ML-r2SCAN gives Ho5AsS4 in #71 a formation energy of -2.19 eV per atom.

ML-r²SCAN with HSE06 band edges predicts that a carbon dopant on a sulfur site (C(S)) in Cr2Ti3Ca3KS13 in #2 (under the most favorable growth conditions for the defect) (remark: further charges may be stable) has a formation energy with Fermi level in mid gap of 3.45 eV.

ML-r²SCAN+rVV10 with HSE06 band edges gives CuZn(110)/1L MoTe2 (remark: this method failed a lab check) an electron barrier of 0.49 eV.

ML-r2SCAN gives In2Sr3Ge2 in #146 a resistivity at 300 K of 97 μΩ cm.

ML-r2SCAN gives LaBi2AgS2O10 in #2 an electronic permittivity by r2SCAN of 4.00.

ML-r2SCAN predicts that LuLiSe2 in #166 has a static dielectric constant of 18.6.

ML-r2SCAN predicts that a neutral cobalt vacancy defect (Va(Co)) in CoVSi in #62 (Co-rich) has a formation energy of 2.14 eV.

ML-r²SCAN+rVV10 with HSE06 band edges gives a NiSb(10-10) [P63/mmc]/GaN(110) [F-43m] Schottky contact (remark: this method failed a lab check) an electron barrier of 0.98 eV.